Machine-learning estimates for possibly hypothetical materials (not simulated directly):

[ML-r2SCAN meta-GGA] gadolinium zirconium oxide (Gd₂ZrO₅) in P2₁/c (remark: without LO-TO splitting): highest Γ-point phonon frequency = 731 cm^-1
[ML-PBEsol+U] gadolinium zinc iridium oxide (Gd₂ZnIrO₆) in P2₁/c (remark: without LO-TO splitting): highest Γ-point phonon frequency = 651 cm^-1
[ML-r2SCAN+rVV10] In₂P₂PbSe₇O₂ in R3 (remark: without LO-TO splitting): highest Γ-point phonon frequency = 839 cm^-1
[ML-r2SCAN meta-GGA] magnesium indium sulfide (Mg₃In₂S₆) in P2₁/c (remark: without LO-TO splitting): highest Γ-point phonon frequency = 407 cm^-1
[ML-r2SCAN meta-GGA] In₃PO₄ in P6₃ (remark: without LO-TO splitting): highest Γ-point phonon frequency = 976 cm^-1
[ML-r2SCAN+rVV10] Ra2ZnBi2 in Ibam (remark: without LO-TO splitting): highest Γ-point phonon frequency = 149 cm^-1
[ML-r2SCAN+U+rVV10] Cu₂CoO₂(BO₃) in P2₁/c (remark: without LO-TO splitting): highest Γ-point phonon frequency = 1356 cm^-1
[ML-r2SCAN+rVV10] ordered CdTe₀.₂S₀.₈ in R3m (remark: without LO-TO splitting): highest Γ-point phonon frequency = 296 cm^-1
[ML-r2SCAN meta-GGA] Na₂ZnGeS₄ in I4̄2m (remark: without LO-TO splitting): highest Γ-point phonon frequency = 386 cm^-1
[ML-r2SCAN meta-GGA] GaBH20C6O in Cmmm (remark: without LO-TO splitting): highest Γ-point phonon frequency = 3434 cm^-1
[ML-r2SCAN meta-GGA] BaSiB₂S₆ in P1 (remark: without LO-TO splitting): highest Γ-point phonon frequency = 719 cm^-1
[ML-r2SCAN meta-GGA] MgAlInS₂O₂ in I4̄ (remark: without LO-TO splitting): highest Γ-point phonon frequency = 686 cm^-1
[ML-B3LYP] magnesium zinc sulfide (MgZn₂S₃) in Cmc2₁ (remark: without LO-TO splitting): highest Γ-point phonon frequency = 357 cm^-1
[ML-r2SCAN+U] Fe(OH)Br in Imm2 (remark: without LO-TO splitting): highest Γ-point phonon frequency = 3241 cm^-1
[ML-r2SCAN meta-GGA] SbGa3N4 in P-43m (remark: without LO-TO splitting): highest Γ-point phonon frequency = 668 cm^-1
[ML-r2SCAN meta-GGA] BaSi₃O₄F₆ in Fm3̄m (remark: without LO-TO splitting): highest Γ-point phonon frequency = 1041 cm^-1
[ML-r2SCAN meta-GGA] BaNO₂(AsO₄) in P2₁/c (remark: without LO-TO splitting): highest Γ-point phonon frequency = 1383 cm^-1
[ML-r2SCAN meta-GGA] ReAg₂Mo₃O₄F₁₂ in I4̄m2 (remark: without LO-TO splitting): highest Γ-point phonon frequency = 895 cm^-1
[ML-r2SCAN meta-GGA] lanthanum yttrium vanadium oxide (LaY₃V₄O₁₆) in C222 (remark: without LO-TO splitting): highest Γ-point phonon frequency = 916 cm^-1
[ML-r2SCAN meta-GGA] iron cobalt silver selenide (FeCo₂Ag₃Se₆) in P2₁/m (remark: without LO-TO splitting): highest Γ-point phonon frequency = 283 cm^-1
[ML-PBEsol+U] copper molybdenum oxide (CuMoO₃) in P1̄ (remark: without LO-TO splitting): highest Γ-point phonon frequency = 779 cm^-1
[ML-r2SCAN meta-GGA] In2Al2SnTe4 in C2 (remark: without LO-TO splitting): highest Γ-point phonon frequency = 337 cm^-1
[ML-r2SCAN meta-GGA] ZnZrRuO6 in P-31c (remark: without LO-TO splitting): highest Γ-point phonon frequency = 712 cm^-1
[ML-r2SCAN meta-GGA] V2W4O17 in C2/m (remark: without LO-TO splitting): highest Γ-point phonon frequency = 1086 cm^-1